Task: estimate the ML-r²SCAN+rVV10 with HSE06 band edges result for ZnF2(110) on top of hexagonal MoS2(0001).
Answer: valence band offset of ZnF2 with respect to MoS2 -4.6 eV

Task: estimate the ML-r²SCAN+rVV10 with HSE06 band edges result for CaMg2N2(0001) on top of AgAlO2(10-10).
Answer: valence band offset of CaMg2N2 with respect to AgAlO2 2.1 eV

Task: estimate the ML-r²SCAN+rVV10 with HSE06 band edges result for P3121 Te(10-10) on P3121 BaZnO2(10-10).
Answer: valence band offset of Te with respect to BaZnO2 2.0 eV

Q: What does ML-r²SCAN+rVV10 with HSE06 band edges give for CaF2(111) on top of In2S3(001)?
A: The valence band offset of CaF2 with respect to In2S3 is -3.8 eV.

Q: What does ML-r²SCAN+rVV10 with HSE06 band edges give for SnS2(0001) on top of AlN(11-20)?
A: The valence band offset of SnS2 with respect to AlN is -0.5 eV.

Q: What does ML-r²SCAN+rVV10 with HSE06 band edges give for AgIn5Se8(001) on top of SnSe(010) [Cmcm]?
A: The valence band offset of AgIn5Se8 with respect to SnSe is -1.4 eV.

Q: What does ML-r²SCAN+rVV10 with HSE06 band edges give for Cu2GeS3(010) on top of Ba2PdF6(100)?
A: The valence band offset of Cu2GeS3 with respect to Ba2PdF6 is 2.5 eV.

Q: What does ML-r²SCAN+rVV10 with HSE06 band edges give for RbH(110) on top of LaCuO2(11-20), lattice match 2?
A: The valence band offset of RbH with respect to LaCuO2 is 0.0 eV.

Task: estimate the ML-r²SCAN+rVV10 with HSE06 band edges result for SrCN2(01-12) on top of SiSe2(010).
Answer: valence band offset of SrCN2 with respect to SiSe2 1.1 eV

Task: estimate the ML-r²SCAN+rVV10 with HSE06 band edges result for P4/nmm PrOCl(001) on Fm-3m GeTe(100) (remark: 4f levels left out).
Answer: valence band offset of PrOCl with respect to GeTe -3.6 eV

Q: What does ML-r²SCAN+rVV10 with HSE06 band edges give for Cu2HgSiSe4(010) on top of Si(111)?
A: The valence band offset of Cu2HgSiSe4 with respect to Si is -0.4 eV.

Task: estimate the ML-r²SCAN+rVV10 with HSE06 band edges result for KH(100) on top of As2O5(100).
Answer: valence band offset of KH with respect to As2O5 2.6 eV

Task: estimate the ML-r²SCAN+rVV10 with HSE06 band edges result for La2SiO5(10-1) on top of SmSF(001) (remark: 4f levels left out).
Answer: valence band offset of La2SiO5 with respect to SmSF -1.1 eV

Q: What does ML-r²SCAN+rVV10 with HSE06 band edges give for rhombohedral MoS2(0001) on top of ScAlN2(110) [wurtzite (10-10)]?
A: The valence band offset of MoS2 with respect to ScAlN2 is -0.1 eV.

Task: estimate the ML-r²SCAN+rVV10 with HSE06 band edges result for P-4m2 AlInP2(100) [zincblende (110)] on Fm-3m BaTe(100).
Answer: valence band offset of AlInP2 with respect to BaTe 0.0 eV

Task: estimate the ML-r²SCAN+rVV10 with HSE06 band edges result for CrSi2(10-10) on top of HgF2(110).
Answer: valence band offset of CrSi2 with respect to HgF2 2.3 eV

Q: What does ML-r²SCAN+rVV10 with HSE06 band edges give for AlInAs2(001) [zincblende (100)] on top of CoCr2O4(100)?
A: The valence band offset of AlInAs2 with respect to CoCr2O4 is 1.4 eV.

Q: What does ML-r²SCAN+rVV10 with HSE06 band edges give for YNiBi(110) on top of tetragonal BaTiO3(210)?
A: The valence band offset of YNiBi with respect to BaTiO3 is 3.4 eV.

Task: estimate the ML-r²SCAN+rVV10 with HSE06 band edges result for F-43m ZnSe(110) on P4/nmm BiOBr(001), fit 2.
Answer: valence band offset of ZnSe with respect to BiOBr 1.8 eV

Task: estimate the ML-r²SCAN+rVV10 with HSE06 band edges result for F-43m ZrCoBi(110) on Imma BaPbO3(001).
Answer: valence band offset of ZrCoBi with respect to BaPbO3 1.0 eV

Task: estimate the ML-r²SCAN+rVV10 with HSE06 band edges result for CaNb2O4(100) on top of MgBr2(0001).
Answer: valence band offset of CaNb2O4 with respect to MgBr2 4.8 eV

Q: What does ML-r²SCAN+rVV10 with HSE06 band edges give for cubic GaN(110) on top of CuInS2(110)?
A: The valence band offset of GaN with respect to CuInS2 is -1.1 eV.

Task: estimate the ML-r²SCAN+rVV10 with HSE06 band edges result for Pn-3m SiC2N4(100) on Pnma BeAl2O4(101).
Answer: valence band offset of SiC2N4 with respect to BeAl2O4 1.3 eV

Q: What does ML-r²SCAN+rVV10 with HSE06 band edges give for CsF(100) on top of BeS(100)?
A: The valence band offset of CsF with respect to BeS is -2.8 eV.

Q: What does ML-r²SCAN+rVV10 with HSE06 band edges give for InGaAs2(100) [zincblende (110)] on top of BaPbO3(121), lattice match 2?
A: The valence band offset of InGaAs2 with respect to BaPbO3 is 1.3 eV.

Task: estimate the ML-r²SCAN+rVV10 with HSE06 band edges result for Pnma SrH2(100) on I41/amd Mg2NF(001).
Answer: valence band offset of SrH2 with respect to Mg2NF -0.7 eV

Q: What does ML-r²SCAN+rVV10 with HSE06 band edges give for BeSe(110) on top of Al4C3(0001)?
A: The valence band offset of BeSe with respect to Al4C3 is -1.7 eV.

Task: estimate the ML-r²SCAN+rVV10 with HSE06 band edges result for Bi12SiO20(110) on top of CdCN2(01-12).
Answer: valence band offset of Bi12SiO20 with respect to CdCN2 -0.8 eV

Q: What does ML-r²SCAN+rVV10 with HSE06 band edges give for Bi2Te2Se(0001) on top of BaSe3(001)?
A: The valence band offset of Bi2Te2Se with respect to BaSe3 is 1.1 eV.

Q: What does ML-r²SCAN+rVV10 with HSE06 band edges give for cubic LaAlO3(110) on top of CdTe(110)?
A: The valence band offset of LaAlO3 with respect to CdTe is -2.2 eV.

Task: estimate the ML-r²SCAN+rVV10 with HSE06 band edges result for NdOBr(001) on top of ZrS3(001) (remark: 4f levels left out).
Answer: valence band offset of NdOBr with respect to ZrS3 -1.0 eV

Q: What does ML-r²SCAN+rVV10 with HSE06 band edges give for As2Se3(010) on top of AlInAs2(100) [zincblende (110)]?
A: The valence band offset of As2Se3 with respect to AlInAs2 is -0.6 eV.